* Ca5Zn7S12 [P21]: ML-r2SCANh static k value 11.0
* Au$_2$LaKB$_2$S$_6$ [P1]: ML-HSE06 static k value 9.3
* IrSr$_2$O$_4$ [Pnma]: ML-r2SCANh static k value 11.8
* MgZnS$_2$ [I$\bar{4}$2d]: ML-r²SCAN static k value 7.3
* Mg$_3$AsN [Pnma]: ML-r²SCAN static k value 24.1
* Ca$_5$S$_8$ [P$\bar{3}$m1]: ML-r2SCAN+U and HSE06 static k value 9.5
* AgZn2InS4 [I-42m]: ML-r2SCAN+rVV10 static k value 8.9
* V$_5$Ba$_5$O$_{14}$ [C2]: ML-r²SCAN static k value 22.1